Task: estimate the ML-LDA result for the (10-12) PdSc2Se surface in P63/mmc.
Answer: WF 3.4 eV

Q: What does ML-r2SCAN give for the (010) surface of Sr3LaRu2Ta2O12 in P-1?
A: The WF is 3.6 eV.